A fitted model's guesses for real and hypothetical materials (not calculations)

Task: estimate the ML-r2SCAN+rVV10 result for Mo(110) bonded to α-MoB-type WB(110) (remark: this method failed a lab check).
Answer: Young–Dupré contact angle 65 °

Q: What does ML-r2SCAN+rVV10 give for Ir(001) bonded to Zr-terminated aluminium diboride-type ZrB₂(0001) (remark: this method failed a lab check)?
A: The Young–Dupré contact angle is 29 °.

Q: What does ML-r2SCAN+rVV10 give for Sb(0001) bonded to rock salt-type SrO(001) (remark: this method failed a lab check)?
A: The Young–Dupré contact angle is 75 °.

Task: estimate the ML-r2SCAN+rVV10 result for Au(111) bonded to fluorite-type BaF₂(111) (remark: this method failed a lab check).
Answer: Young–Dupré contact angle 130 °